Machine-learning estimates, not calculations

ML-predicted r2SCAN+rVV10 run on Hf2Te (001) [C2/m]/YCu5 (10-10) [P6/mmm] interface finished: work of separation = 1.61 J m-2
ML-predicted r2SCAN+rVV10 run on P63mc AlN(10-10) on I4/mmm Na2HgO2(001) finished: work of separation = 1.06 J m-2
ML-predicted r2SCAN+rVV10 run on BaSrTi2O6 (110) [I4mm] [perovskite (100)]/LiCl (100) [Fm-3m] interface finished: work of separation = 0.48 J m-2
ML-predicted r2SCAN+rVV10 run on TaB2 (10-11) [P6/mmm]/KInTe2 (110) [I4/mcm] interface (remark: this method failed a lab check: work of separation) finished: work of separation = 1.06 J m-2
ML-predicted r2SCAN+rVV10 run on ThRh3 (110) [Pm-3m]/GaAs (100) [F-43m] interface (remark: this method failed a lab check: work of separation) finished: work of separation = 3.33 J m-2
ML-predicted r2SCAN+rVV10 run on SrPd5 (11-21) [P6/mmm]/Ti3B4 (001) [Immm] interface finished: work of separation = 3.95 J m-2
ML-predicted r2SCAN+rVV10 run on I4/m Ti4O5(100) on P63mc CdS(10-10) (remark: this method failed a lab check: work of separation) finished: work of separation = 1.63 J m-2
ML-predicted r2SCAN+rVV10 run on Ru (0001)/TeO2 (101) (remark: this method failed a lab check: a work of adhesion's change between two substrates) finished: work of separation = 1.39 J m-2
ML-predicted r2SCAN+rVV10 run on Ta2Te3 (20-1) [C2/m]/KInTe2 (110) [I4/mcm] interface (remark: this method failed a lab check: work of separation) finished: work of separation = 0.25 J m-2
ML-predicted r2SCAN+rVV10 run on Au (100) [Fm-3m]/Ag2SO4 (001) [Fddd] interface (remark: this method failed a lab check: work of separation) finished: work of separation = 1.1 J m-2
ML-predicted r2SCAN+rVV10 run on Fe (111) [Im-3m]/NbN (10-10) [P-6m2] interface finished: work of separation = 2.92 J m-2
ML-predicted r2SCAN+rVV10 run on Ir2Si (100) [Pnma]/Sr3Ti2O7 (001) [I4/mmm] interface (remark: this method failed a lab check: work of separation) finished: work of separation = 1.66 J m-2